Estimates, from a fitted model

ML-estimated a lattice parameter [Å]:
Ni₀.₁₂Pt₀.₈₈ (Fm-3m) | 6.053
Cr₁.₈₂Pt₄.₁₈P (P4/mmm) | 3.803
Ta₀.₀₈Nb₀.₉₂S₂ (P6₃/mmc) | 3.342
Nd₀.₄Sc₀.₆H₃ (Fm-3m) | 5.919
La₃GaMgS₇ (P6₃) | 10.06
Cd₄As₆Rh₇ (Im-3m) | 7.75
Sr₃V₆N₈O₆ (P-3) | 6.74
Dy₆FeSn₂ (P-62m) | 8.21